Surrogate-model predictions

formula, space group, case, method, result
2H-WS2, -, single Cu atom replacing W as a nearest neighbour of the Nb-on-W substitution, estimated HSE06, complex binding energy with E_F at mid-gap -0.32 eV
Si2N2O, Cmc21, Hf_Si-V_Si pair, ML-estimated HSE06, fixed-charge binding energy for Hf_Si(0) + v_Si(0) → Hf_Si–v_Si(0) 1.66 eV
β-Ga2O3, -, F atom occupying an O site paired with Sc replacing a Ga atom, surrogate HSE06, binding energy (positive if they attract) (F_O(+1) + Sc_Ga(0) → F_O–Sc_Ga(+1)) 0.08 eV
rutile SnO2, P42/mnm, arsenic substituting for tin next to rhenium in place of one tin atom, ML-estimated HSE06, fixed-charge binding energy for As_Sn(+1) + Re_Sn(+1) → As_Sn–Re_Sn(+2) 0.21 eV